Estimated by a model fitted to DFT

bixbyite In2O3, Ca_In–H_i center | ML-HSE06 (remark: shallow levels aren't counted) | (+/0) thermodynamic transition level below the conduction band edge: 2.27 eV
rutile TiO2, Sc_Ti–V_O center | ML-predicted HSE06 (remark: shallow levels aren't counted) | (2+/+) thermodynamic transition level above the valence band edge: 0.31 eV
α-quartz SiO2, Y_Si–Na_i center | ML-estimated HSE06 | binding energy E_b (Y_Si^{-} + Na_i^{+} -> (Y_Si-Na_i)^{0}, positive if bound): 1.41 eV
rutile SnO2, Cl_O–N_O center | ML-estimated HSE06 | binding energy E_b (Cl_O^{+} + N_O^{-} -> (Cl_O-N_O)^{0}, positive if bound): 0.79 eV